Surrogate-model predictions

{"formula": "wurtzite zinc(II) oxide", "sg": "P6_3mc", "case": "Nb substitutional on Zn paired with a Ga substitutional on Zn", "xc": "ML-estimated HSE06", "remark": "shallow levels aren't counted", "(+2/+3) defect level above the top of the valence band [eV]": 1.6}
{"formula": "monoclinic hafnia", "sg": "P2_1/c", "case": "interstitial Li paired with a Li substitutional on Hf", "xc": "surrogate HSE06", "remark": "shallow levels aren't counted", "(−2/0) defect level above the top of the valence band [eV]": 1.44}